Calculated results with some random noise added

crystal, symmetry, case, method, remark, result
rock-salt MgO, -, Ga substituting for Mg beside Ga in place of one Mg atom, approximate HSE06, -, transition level for 0/-2 relative to the VBM 5.78 eV
HfZrO4, Pc, "tantalum substituting for hafnium beside lanthanum substituting for hafnium, an ordered alloy", approximate HSE06, -, transition level for 0/-1 relative to the VBM 4.59 eV
beta-Si3N4, -, Hf on Si's site, approximate HSE06, some electrons of Hf_Si(-2) may be the host's own, transition level above valence band (-1/-2) 5.02 eV
monoclinic HfO2, P21/c, "extra, interstitial H atom paired with an extra, interstitial N atom", approximate HSE06, H_i–N_i can rearrange into a lower defect, ε(+2/0) − E_V 2.18 eV
α-Al2O3, R-3c, nearest-neighbour configuration of one Ge atom in place of a host Al atom and substitutional Zn on the Al site, approximate HSE06, -, transition level above valence band (+2/+1) -0.21 eV
diamond cubic Si, -, Ga on Si's site next to In on Si's site, approximate HSE06, -, ε(-1/-2) referenced to the valence band edge 0.88 eV
4H-SiC, -, nearest-neighbour configuration of Mg at a site normally held by Si and Si at a site normally held by C, approximate HSE06, -, thermodynamic charge transition level (-1/-2) from the valence band 2.83 eV
cubic ZnSe, -, "extra, interstitial H atom paired with a H atom at an interstitial site", approximate HSE06, -, (+2/0) level measured from the valence band maximum 0.55 eV
wurtzite GaN, P63mc, Ge substituting for Ga next to Li on the Ga site, approximate HSE06, -, ε(+1/0) referenced to the valence band edge -0.1 eV
monoclinic ZrO2, -, V_O vacancy beside germanium on the zirconium site, approximate HSE06, -, ε(+2/0) above the valence band maximum 3.27 eV
Si2N2O, Cmc21, nearest-neighbor pair of a H atom at an interstitial site and a vacancy on the Si site, approximate HSE06, v_Si–H_i(-3) may not be converged, thermodynamic -2/-3 level above the valence band 3.87 eV
rutile SnO2, -, substitutional N on the O sublattice next to a vacancy on the O site, approximate HSE06, -, transition level above valence band (+2/+1) 1.5 eV
2H-AlN, -, first-neighbour pair formed by C at a site normally held by N and S at a site normally held by N, approximate HSE06, at or just beyond a band edge in HSE06, transition level above valence band (0/-1) 5.57 eV
zinc-blende InP, F-43m, phosphorus replacing an indium atom next to phosphorus substituting for indium, approximate HSE06, -, ε(0/-2) − E_V 1.47 eV
hexagonal BN, -, B-on-N substitution next to O on the N sublattice, approximate HSE06, -, E(+1/0) − E_VBM 2.33 eV
Cu2O, Pn-3m, Zn on Cu's site, approximate HSE06, -, transition level above valence band (0/-1) 1.65 eV
"hafnon, HfSiO4", -, P on the Si sublattice next to the Si vacancy, approximate HSE06, P_Si–v_Si(-3) may not be converged; P_Si–v_Si(-5) has rearranged away from the named sites; P_Si–v_Si(-5) may not be converged; P_Si–v_Si can rearrange into a lower defect, thermodynamic -3/-5 level above the valence band 6.82 eV
α-quartz SiO2, -, C_Si-V_O pair, approximate HSE06, -, E(-1/-2) − E_VBM 7.93 eV
zinc-blende GaAs, F-43m, As_Ga-C_As pair, approximate HSE06, -, ε(0/-1) above the valence band maximum 1.13 eV
bixbyite Y2O3, -, nearest-neighbour pair of the O monovacancy and a vacancy left by a missing O atom, approximate HSE06, -, thermodynamic charge transition level (+1/0) from the valence band 4.73 eV
Ge-I, -, complex of substitutional S on the Ge sublattice and a Sn_Ge substitution, approximate HSE06, -, thermodynamic +1/0 level above the valence band 0.74 eV
β-Ga2O3, -, Be substituting for Ga next to a Ga vacancy, approximate HSE06, Be_Ga–v_Ga(0) can rearrange into a lower defect; Be_Ga–v_Ga can rearrange into a lower defect, transition level above valence band (0/-2) 1.7 eV
hexagonal La2O3, P-3m1, F_O-Y_La pair, approximate HSE06, -, transition level above valence band (+1/-1) 5.06 eV
zinc-blende BAs, -, Be replacing a B atom next to a V_B vacancy, approximate HSE06, -, position of the -1/-2 level above the VBM 0.65 eV
"In0.5Ga0.5As, with In and Ga in alternate (001) planes (the real alloy is mostly random)", -, hydrogen interstitial beside a Te_As substitution, approximate HSE06, the host may rearrange around Te_As–H_i(0), thermodynamic charge transition level (+2/0) from the valence band 0.49 eV
diamond, -, O on C's site, approximate HSE06, -, transition level above valence band (+1/0) 1.66 eV
ZrSiO4, I41/amd, F on O's site next to La on Zr's site, approximate HSE06, F_O–La_Zr(-2) has rearranged away from the named sites; the host may rearrange around F_O–La_Zr(-2), ε(0/-2) above the valence band maximum 5.89 eV
cubic Sc2O3, -, N_O substitutional defect as a nearest neighbour of the F_O substitutional defect, approximate HSE06, -, thermodynamic charge transition level (0/-1) from the valence band 5.54 eV
wurtzite ZnO, -, Si on Zn's site next to a vacancy of Zn, approximate HSE06, -, position of the +2/+1 level above the VBM -0.36 eV